Rough figures, taken from calculations and perturbed at random

| compound | space group | case | theory | remark | result |
|---|---|---|---|---|---|
| HZO (HfZrO4) | Pc | Hf vacancy next to a F substitutional on O (V_Hf–F_O), atomically ordered alloy | approximate DFT-HSE06 | the host may rearrange around F_O–v_Hf(0); F_O–v_Hf can rearrange into a lower defect | transition level below conduction band (0/-3) 3.73 eV |
| monoclinic hafnia | - | N interstitial defect next to a N interstitial defect (N_i–N_i) | approximate DFT-HSE06 | N_i can rearrange into a lower defect | binding energy (positive if they attract) (N_i(-1) + N_i(-1) → N_i–N_i(-2)) 1.38 eV |
| zinc-blende indium phosphide | - | P-on-In antisite next to a C substitutional on P (P_In–C_P) | approximate DFT-HSE06 | - | binding energy (positive if they attract) (C_P(-1) + P_In(+1) → C_P–P_In(0)) 0.8 eV |
| wurtzite zinc oxide | P63mc | Zn vacancy next to a N substitutional on O (V_Zn–N_O) | approximate DFT-HSE06 | N_O–v_Zn(+3) can rearrange into a lower defect; N_O–v_Zn can rearrange into a lower defect | transition level above valence band (+3/+1) 1.54 eV |
| wurtzite AlN | P63mc | Ga on Al's site next to O on N's site | approximate DFT-HSE06 | - | binding energy (positive if they attract) (Ga_Al(0) + O_N(+1) → Ga_Al–O_N(+1)) 0.1 eV |
| tetragonal STO | I4/mcm | migration of the Pt interstitial, q = +2 | approximate DFT-r2SCAN | - | migration barrier (in all three dimensions) 3.43 eV |
| diamond-cubic Ge | Fd-3m | Al on Ge's site next to interstitial F | approximate DFT-HSE06 | - | binding energy (positive if they attract) (Fermi level at the valence band's top) 1.5 eV |
| zinc-blende GaAs | F-43m | In on Ga's site next to a vacancy of As | approximate DFT-HSE06 | v_As can rearrange into a lower defect | binding energy (positive if they attract) (In_Ga(0) + v_As(+1) → In_Ga–v_As(+1)) 0.36 eV |
| hexagonal boron nitride | P63/mmc | migration of the Sb interstitial, q = +1, unpaired electrons: 2 | approximate DFT-r2SCAN | - | migration barrier (within the (0 0 1) plane) 0.36 eV |
| hexagonal gallium nitride | - | Sc substitutional on Ga next to a Ca substitutional on Ga (Sc_Ga–Ca_Ga) | approximate DFT-HSE06 | - | binding energy (positive if they attract) (Ca_Ga(-1) + Sc_Ga(0) → Ca_Ga–Sc_Ga(-1)) -0.44 eV |
| ordered crystalline IGZO | P2/m | migration of the B interstitial, q = +3 | approximate DFT-r2SCAN | - | migration barrier (along [0 1 0]) 1.51 eV |
| hexagonal lanthana | P-3m1 | Si substitutional on La next to a F substitutional on O (Si_La–F_O) | approximate DFT-HSE06 | - | binding energy (positive if they attract) (F_O(+1) + Si_La(-1) → F_O–Si_La(0)) 0.57 eV |
| 4H-silicon carbide | - | Si-on-C antisite next to a S substitutional on C (Si_C–S_C) | approximate DFT-HSE06 | - | binding energy (positive if they attract) (S_C(+2) + Si_C(0) → S_C–Si_C(+2)) 0.13 eV |
| α-quartz SiO2 | P3221 | F on O's site next to a vacancy of Si | approximate DFT-HSE06 | the host may rearrange around F_O(0) | binding energy (positive if they attract) (between neutral defects) 5.81 eV |
| ordered zinc-blende SiGe | F-43m | migration of the Zr interstitial, q = +1, unpaired electrons: 3 | approximate DFT-HSE06 | If the spin changes on the way, to 1 unpaired electrons, the barrier in r2SCAN could be as low as 1.99 eV; If the spin changes on the way, to 1 unpaired electrons, the barrier in HSE06 could be as low as 2.05 eV | migration barrier (in all three dimensions) 2.22 eV |
| cubic indium(III) oxide | - | Zr substitutional on In next to a C substitutional on O (Zr_In–C_O) | approximate DFT-HSE06 | C_O–Zr_In(+7) may not be converged; C_O(+6) may not be converged | binding energy (positive if they attract) (C_O(+6) + Zr_In(+1) → C_O–Zr_In(+7)) -2.01 eV |
| θ-aluminum oxide | C2/m | migration of the Ge interstitial, q = +4 | approximate DFT-r2SCAN | In r2SCAN a form with the displaced host atom further from the guest, or the host further rearranged, lies up to 0.2 eV below the lowest compact form | migration barrier (along [0 1 0]) 1.24 eV |
| diamond cubic silicon | - | substitutional Ge next to substitutional Au (Ge_Si–Au_Si) | approximate DFT-HSE06 | - | binding energy (positive if they attract) (Au_Si(0) + Ge_Si(0) → Au_Si–Ge_Si(0)) 0.18 eV |
| C | Fd-3m | P on C's site next to interstitial H | approximate DFT-HSE06 | - | transition level above valence band (+1/0) 1.1 eV |
| beta-gallium(III) oxide | C2/m | Ga vacancy next to a Ca substitutional on Ga (V_Ga–Ca_Ga) | approximate DFT-HSE06 | Ca_Ga–v_Ga can rearrange into a lower defect; the host may rearrange around v_Ga(-2); v_Ga can rearrange into a lower defect | binding energy (positive if they attract) (Fermi level at mid-gap) 0.47 eV |
| disilicon dinitride oxide (Si2N2O) | Cmc21 | O-on-N antisite next to an O-on-N antisite (O_N–O_N) | approximate DFT-HSE06 | the host may rearrange around O_N–O_N(-1) | binding energy (positive if they attract) (O_N(-1) + O_N(0) → O_N–O_N(-1)) 1.46 eV |
| monoclinic ZrO2 | P21/c | Hf on Zr's site next to a vacancy of O | approximate DFT-HSE06 | - | transition level below conduction band (+1/0) 1.14 eV |
| zinc-blende cadmium telluride | - | P substitutional on Te next to a P substitutional on Te (P_Te–P_Te) | approximate DFT-HSE06 | the host may rearrange around P_Te(+1) | binding energy (positive if they attract) (P_Te(+1) + P_Te(+1) → P_Te–P_Te(+2)) 0.75 eV |
| zinc-blende aluminum arsenide | F-43m | Al-vacancy-assisted migration of Al-site Si, q = -2 | approximate DFT-HSE06 | - | migration barrier (in all three dimensions) 2.5 eV |